Estimates, from a fitted model

# ML-estimated band-gap energy [eV]; ML-estimated heat conductivity [W m⁻¹ K⁻¹]; ML-estimated modulus of compression [GPa]; ML-estimated indentation hardness [gigapascals]
RbTb₂Tl₀.₉₅Cu₀.₀₅S₄ is 2.21 1.0 47 2.2
LaSiLiTe₄ is 1.39 0.8 27 1.9
EuLu₁.₈Sm₀.₂S₄ (europium lutetium samarium sulfide) is 1.83 1.4 73 3.1
PbCl₀.₆F₁.₄ is 5.03 0.74 53 0.69
Cu4Ge3O10 is 2.99 6.8 65 5.4
Rb₂Mo₃Te₀.₃S₂.₇O₁₆ is 2.73 1.4 31 2.9
Eu₂S₇Cl₆ is 2.15 1.6 18 1.2
tetragonal CeOF (P4/nmm) is 3.08 4.1 110 6.8
Ba9Mg3P2Se3S12 is 2.73 0.78 43 2.8
Ba2ScCr0.03In0.97Te5 is 1.16 0.69 32 1.8
TmNaTe2O6 is 3.83 1.3 44 3.8
Sb₀.₁Bi₀.₉SeCl is 1.60 0.70 29 0.8
Y₄FeBi₂S₁₀ (yttrium iron bismuth sulfide) is 0.96 1.0 62 2.9
BaAl₂SiSe₆ is 3.19 0.73 36 3.9
P₀.₉Si₀.₁ is 1.54 6.4 29 5.6
Li3V3Zn5O14 is 3.04 2.6 90 6.0